Within ML-HSE06 hybrid DFT, InNb2Eu2SrTeO8 (C2/c) is found to have an estimated energy gap of 0.92 eV.
Cd2Mg6SbSe9 (P1) was studied in ML-HSEsol, where its estimated energy gap equals 1.03 eV.
Within ML-HSE06 hybrid DFT, Co2RhIrTe8 (P2/m) is found to have an estimated energy gap of 0.00 eV.
Fe9CrTa3Na2O24 (P21) was studied in ML-HSE06 hybrid DFT, where its estimated energy gap equals 2.22 eV.
Al2Li2As2O7 (P21) was studied in ML-HSE06 hybrid DFT, where its estimated energy gap equals 5.47 eV.
La5Gd6Lu3O20 (R-3) was studied in ML-HSE06 hybrid DFT, where its estimated energy gap equals 1.25 eV.
Within ML-HSE06 hybrid DFT, Mg2HgS3 (I-4m2) is found to have an estimated energy gap of 2.50 eV.
Within ML-HSE06 hybrid DFT, Sm9Ge2Mo5O29 (P-1) (remark: 4f levels left out) is found to have an estimated energy gap of 1.33 eV.
AgGeTe3O2 (C2/c) was studied in ML-HSE06 hybrid DFT, where its estimated energy gap equals 0.04 eV.
NbPdZn2 (Fm-3m) was studied in ML-HSE06 hybrid DFT, where its estimated energy gap equals 0.00 eV.
Within ML-GW (G0W0@r2SCAN), Zn2MgTe3 (Cc) is found to have an estimated energy gap of 2.96 eV.
Mg2Sr2GeN4 (P21/c) was studied in ML-G0W0 with spin-orbit coupling, where its estimated energy gap equals 3.43 eV.
Ca6AlC2N7 (C2/c) was studied in ML-HSE06 hybrid DFT, where its estimated energy gap equals 2.19 eV.
Within ML-HSE06 hybrid DFT, Ag8GeS6 (Pmn21) is found to have an estimated energy gap of 1.46 eV.
Within ML-HSE06+D3, Cd6MgBaO8 (R-3m) is found to have an estimated energy gap of 1.48 eV.
Sc17Ir6MoO36 (P1) was studied in ML-HSE06 hybrid DFT, where its estimated energy gap equals 2.33 eV.
Zr3CdO7 (Pmn21) was studied in ML-HSE06 hybrid DFT, where its estimated energy gap equals 4.52 eV.
Within ML-HSE06 hybrid DFT, SbGa2O3F3 (Cm) is found to have an estimated energy gap of 4.72 eV.
Within ML-HSE06 hybrid DFT, Hg3MoTe2F6 (C2/m) is found to have an estimated energy gap of 1.63 eV.
Within ML-HSE06 hybrid DFT, Mn5LaCa4O15 (C2/m) is found to have an estimated energy gap of 0.00 eV.
Within ML-HSE06 hybrid DFT, Al2Os2In2WTi (I-42d) is found to have an estimated energy gap of 0.57 eV.
Hf2MgTi2ZnS8 (P-6m2) was studied in ML-HSE06 hybrid DFT, where its estimated energy gap equals 0.24 eV.
Ga7GeAs3Te4 (Pm) was studied in ML-HSE06 hybrid DFT, where its estimated energy gap equals 0.88 eV.
SrMg2Si2O7 (Imm2) was studied in ML-HSE06 hybrid DFT, where its estimated energy gap equals 6.15 eV.